Q: What does ML-DFT (r2SCAN) give for an amorphous SiO2/HfO2 stack with an oxide layer whose cations are 75% lithium and 25% niobium (remark: a learned potential made the glass; this method failed a lab check; the HfO2 is largely crystalline)?
A: The Vt shift is -0.80 V.

Task: estimate the ML-DFT (r2SCAN) result for amorphous SiO2/HfO2 with an oxide layer of 50% Be and 50% Mo (remark: a learned potential made the glass; this method failed a lab check; the HfO2 is largely crystalline).
Answer: Vt shift -0.02 V

Task: estimate the ML-DFT (r2SCAN) result for an amorphous SiO2/HfO2 stack with an oxide layer whose cations are 50% barium and 50% samarium (remark: a learned potential made the glass; this method failed a lab check; the HfO2 is largely crystalline).
Answer: Vt shift -1.00 V

Q: What does ML-DFT (r2SCAN) give for an amorphous SiO2/HfO2 stack with an oxide layer whose cations are 50% dysprosium and 50% tin (remark: a learned potential made the glass; this method failed a lab check; the HfO2 is largely crystalline)?
A: The Vt shift is -0.20 V.

Task: estimate the ML-DFT (r2SCAN) result for an amorphous SiO2/HfO2 stack with an oxide layer whose cations are 50% magnesium and 50% promethium (remark: a learned potential made the glass; this method failed a lab check; the HfO2 is largely crystalline).
Answer: Vt shift -0.46 V

Q: What does ML-DFT (r2SCAN) give for amorphous SiO2/HfO2 with a dipole layer of Si oxide (remark: a learned potential made the glass; this method failed a lab check; the HfO2 is largely crystalline)?
A: The Vt shift is -0.11 V.

Task: estimate the ML-DFT (r2SCAN) result for an amorphous SiO2/HfO2 stack with an oxide layer whose cations are 75% zirconium and 25% aluminum (remark: a learned potential made the glass; this method failed a lab check; the HfO2 is largely crystalline).
Answer: Vt shift -0.03 V

Q: What does ML-DFT (r2SCAN) give for an amorphous SiO2/HfO2 stack with an oxide layer whose cations are 75% palladium and 25% boron (remark: a learned potential made the glass; this method failed a lab check; the HfO2 is largely crystalline)?
A: The Vt shift is -0.38 V.